Properties predicted by machine learning for known or invented materials:

We ran ML-r2SCAN with HSE06 band edges on a Ga vacancy defect (Vac<sub>Ga</sub>) in tetragonal BaCa<sub>2</sub>GaO<sub>4</sub>F [I4/mcm] (remark: further charges may be stable) and found that its transition level below conduction band (0/-1) is 4.06 eV.
When monoclinic Ca<sub>9</sub>Y<sub>6</sub>Te<sub>4</sub>S<sub>14</sub> [P2<sub>1</sub>] is calculated with ML-r2SCAN+rVV10, the vibrational free energy (200 K) is 12.2 meV/atom.